Neural-network predictions for possibly hypothetical materials

According to an ML model of a learned potential, amorphous La0.4Al0.32Si0.28O1.64 has a mass density (ρ) of 4.3 g/cc. At the ML-r2SCAN meta-GGA level, Mg3RuO4 [I-43m, #217] shows an average linear thermal expansion coefficient at room temperature of 10 ×10⁻⁶ K⁻¹. According to ML-HSE06 hybrid DFT, SrB2S4(0001) [R-3, #148] (from the bulk band edges) has a valence band maximum below the vacuum level of 7.5 eV. At the ML-r2SCAN meta-GGA level, Mg3RhAu2Sn3 [P-62m] shows an unscreened plasma frequency of 4.7 eV. According to ML-G0W0 with spin-orbit coupling, Ag10BCl9F10 [I422, #97] has a predicted bandgap of 0.9 eV. According to ML-r2SCAN meta-GGA, Ca2CoO4 [P21/m, #11] has a high-frequency dielectric constant ε_∞ of 4.8. At the ML-r²SCAN with HSE06 band edges level, Te_I in C4H10INO [P21/c, #14] (remark: further charges may be stable) shows an ε(+/0) − E_v of 1.3 eV. At the ML-r²SCAN with HSE06 band edges level, Ta2C on top of Ge(111) (remark: this method failed a lab check) shows a φ_Bn of 0.5 eV. According to ML-r²SCAN+rVV10, BL PdCl2 (remark: this method failed a lab check) has a separation work of 0.26 J/m2. According to ML-HSE06 hybrid DFT, Cu-site Dy in Cu2BaO2 [I4_1/amd, tetragonal] (remark: further charges may be stable; 4f levels left out) has an ε(+/0) − E_v of 2.2 eV. At the ML-r²SCAN+rVV10 level, Pnnm PtGe2(010) on P3121 Se(10-10) (remark: this method failed a lab check) shows an interface separation energy of 0.9 J/m2. According to ML-DD-RSH-CAM, O_i in hafnium selenite (Hf(SeO3)2) [P21/c, #14] (remark: further charges may be stable) has an ε(+/0) − E_v of 2.2 eV. At the ML-HSE06+SOC level, the Si0.09375Ge0.90625–In0.3125Al0.5Ga0.1875As heterointerface, coherently strained to (001)-oriented In0.25Ga0.75As (remark: this method failed a lab check) shows a ΔE_c (In0.3125Al0.5Ga0.1875As relative to Si0.09375Ge0.90625) of 0.3 eV. According to ML-r²SCAN+rVV10, Ge10H10FeN4O10 [P-1] has a predicted bandgap of 0.8 eV. At the ML-r²SCAN+rVV10 level, CuAu(101) bonded to Ti-terminated 312 MAX-type Ti3AlC2(0001) (remark: this method failed a lab check) shows a work of interfacial separation per unit area of 4.2 J/m2. At the ML-r2SCAN meta-GGA level, PdOS [C2/m, #12] shows an ε_∞ (r2SCAN) of 11.